Sb–B–Te–Se glass (18 at.% Sb, 45 at.% B, 14 at.% Te and 23 at.% Se)
functional: ML-r2SCAN+rVV10
remark: a learned potential made the glass
formation energy: -0.06 eV/atom

amorphous Co75Al25 oxide
functional: ML-r2SCAN with HSE06's shift
remark: a learned potential made the glass; this method failed a lab check
predicted Tauc band gap: 3.81 eV

SiLaScOx glass (Si:La:Sc = 38:35:27)
functional: ML-DFT-r2SCAN
remark: a learned potential made the glass
predicted band gap Eg including band-tail states: 4.42 eV

Y0.5Bi0.5Ga0.25Lu0.75O3/AgNb0.75Ta0.25O3 heterojunction, pseudomorphic on PbGeO3(001)
functional: an ML model of a dielectric-dependent hybrid + SOC
remark: this method failed a lab check
barrier height for electrons going from the first layer to the second layer: -2.13 eV